formula  functional  remark  result
BaZnO2(10-10) on a Tl(10-11) substrate  ML-r2SCAN+rVV10  this method failed a lab check  ideal work of separation (W_sep) 1.00 J/m²
Pm-3m ZrIr3(110) on P42/mnm ZnF2(101)  ML-r2SCAN+rVV10 with HSE06 band edges  this method failed a lab check  Schottky barrier Φn 1.66 eV